Machine-learning estimates, not calculations

Crystal & Case & Functional & E$_b$ (Fermi energy at mid-gap, energy cost of separating the pair) [eV] \\
\hline
ZnO (zinc oxide) & Cl-Sc pair (Cl$_{\mathrm{O}}$–Sc$_{\mathrm{Zn}}$) & estimated HSE06 & -0.75 \\